Formula; Theory; Unrelaxed work of adhesion [J m-2]
Sn(101) contact to 1L-WSi₂N₄; ML-r²SCAN+rVV10; 0.29
ZrSiSe contact to 1L-MoSSe (Se side down); ML-r²SCAN+rVV10; 0.30
Fe(110) contact to 1L-PdSe₂; ML-r²SCAN+rVV10; 3.82
As(011̄2) contact to 1L-GeS; ML-r²SCAN+rVV10; 0.40
Pt(100) contact to 1L-h-BN; ML-r²SCAN+rVV10; 0.52
NbN(100) contact to 1L-WSi₂N₄; ML-r²SCAN+rVV10; 0.57
Co(101̄0) contact to 1L-ZrS₂; ML-r²SCAN+rVV10; 1.79
Zn(101̄0) contact to 1L-SnSe₂; ML-r²SCAN+rVV10; 0.64
NbC(100) contact to 1L-Bi₂Te₃; ML-r²SCAN+rVV10; 0.61
VN(100) contact to 1L-SnS; ML-r²SCAN+rVV10; 0.66
Ag(100) contact to 1L-Sb₂Te₃; ML-r²SCAN+rVV10; 0.85
Re(101̄0) contact to 1L-HfSe₂; ML-r²SCAN+rVV10; 1.58
Ca₂N contact to 1L-GaSe; ML-r²SCAN+rVV10; 1.47
Sn(100) contact to 1L-GaSe; ML-r²SCAN+rVV10; 0.32
CuZn(110) contact to 1L-MoS₂; ML-r²SCAN+rVV10; 0.66
monolayer ZrSe2 on Cu3Au(111); ML-r²SCAN+rVV10; 0.89
Mg(0001) contact to 1L-MoSSe (Se side down); ML-r²SCAN+rVV10; 0.49
Cu₃Au(111) contact to 1L-BiOCl; ML-r²SCAN+rVV10; 0.39
TiS₂ contact to 1L-WS₂; ML-r²SCAN+rVV10; 0.28
ZrN(100) contact to 1L-GaS; ML-r²SCAN+rVV10; 1.45
Pt(110) contact to 1L-MoSe₂; ML-r²SCAN+rVV10; 1.51
ZrC(100) contact to 1L-Bi₂Se₃; ML-r²SCAN+rVV10; 0.57
In(001) contact to 1L-ZrSe₃; ML-r²SCAN+rVV10; 0.81
VN(100) contact to 1L-GeSe; ML-r²SCAN+rVV10; 0.79